Within ML-r²SCAN+rVV10, ThNiCsSe3 (P-1) is found to have a predicted energy band gap of 0.6 eV.

a-Ge2TeS7 was studied in ML-r²SCAN+D3 (remark: a learned potential made the glass), where its ΔE_f equals -0.1 eV atom⁻¹.

MgSr6S5 (P-3m1) was studied in ML-PBEsol, where its B_0 equals 41 GPa.

amorphous arsenic-sulfur (23 at.% As and 77 at.% S) was studied in an ML model of a learned potential, where its mass density (ρ) equals 2.5 g/cm³.

Within ML-HSE06 + SOC, the AlAs1−xSbx (x = 0.625)/AlAs1−xPx (x = 0.375) heterojunction, pseudomorphic on Zn0.1875Mg0.8125S(001) (remark: this method failed a lab check) is found to have a valence band offset of AlAs0.375Sb0.625 with respect to AlAs0.625P0.375 of 1.2 eV.

the ScOsRu6Ti6 (21-30) surface (R-3) was studied in ML-r2SCAN, where its WF equals 3.8 eV.

In3NiMg3Ge2 (P-62m) was studied in ML-r2SCAN, where its B_0 equals 68 GPa.

a-Dy0.7Si0.3O1.41N0.16/4H-SiC was studied in ML-r²SCAN with hybrid band edges (remark: a learned potential made the glass; this method failed a lab check; 4f levels left out), where its conduction band discontinuity (barrier for electrons) equals 0.9 eV.

KCs2Br3 (P2_1) was studied in ML-r²SCAN+rVV10, where its CBM effective mass equals 0.4 m_e.

Cs2CeUSe6 (Fm-3m) was studied in ML-r²SCAN+rVV10, where its hole effective mass equals 0.6 m_e.

the CdF2(111)/Ta(110) interface was studied in ML-r²SCAN+rVV10 with HSE06 band edges, where its n-SBH equals 0.2 eV.

Within ML-r2SCAN, TaMoN on InGaAs2(110) is found to have an interfacial energy σ of 0.5 J m⁻².

Within ML-r²SCAN with HSE06's shift, amorphous tin-tellurium (24 at.% Sn and 76 at.% Te) (remark: a learned potential made the glass; this method failed a lab check) is found to have a predicted optical band gap E_g from the Tauc plot of 0.3 eV.

the CeO2(110)/Ag(001) interface was studied in ML-r²SCAN+rVV10 with HSE06 band edges, where its n-SBH equals 1.0 eV.

Within ML-DD-RSH-CAM, a V_S center in NdRbS2 (R-3m) (remark: further charges may be stable; 4f levels left out) is found to have a donor level (+/0) above E_v of 3.5 eV.

crystalline IrTc on amorphous HfO2 with 4.5 O/nm² between them was studied in ML-r2SCAN (remark: a learned potential made the glass; this method failed a lab check), where its effective work function (EWF) equals 5.1 eV.